Output of a DFT surrogate for materials that may not exist:

Crystal & Space group & Method & Remark & Minimum lattice thermal conductivity [W/(m K)] \\
\hline
AlCr2SbIrO11 & Cc & ML-r2SCAN+U & - & 1.7 \\
Nd3Cu4Ag6Sb3N5 & C2/m & ML-r2SCAN+rVV10 & probably metallic, and in good metals electrons carry most of the heat & 0.73 \\
BaSrSnPN & P-4m2 & ML-r2SCAN+rVV10 & probably metallic, and in good metals electrons carry most of the heat & 0.55 \\
ZrPt5Hf7 & Cm & ML-r²SCAN & probably metallic, and in good metals electrons carry most of the heat & 0.60 \\
NbCr10Si2Sn & Pm & ML-r²SCAN & probably metallic, and in good metals electrons carry most of the heat & 1.3 \\
Ba2Pb2Ti3O10 & Fmm2 & ML-r²SCAN & - & 1.0 \\
TlCuZrSe3 & Cmcm & ML-r2SCAN+rVV10 & - & 0.47 \\
AgGa5S8 & C2 & ML-r2SCAN+rVV10 & - & 0.68 \\
Ba6IrPdAs2 & R3 & ML-r²SCAN & probably metallic, and in good metals electrons carry most of the heat & 0.26 \\
SrMnCuAg3O6 & P1 & ML-r2SCAN+U & - & 0.9 \\
MnCrSe4 & Pm & ML-r²SCAN & probably metallic, and in good metals electrons carry most of the heat & 0.52 \\
WNi2B & Cmcm & ML-r²SCAN & probably metallic, and in good metals electrons carry most of the heat & 1.5 \\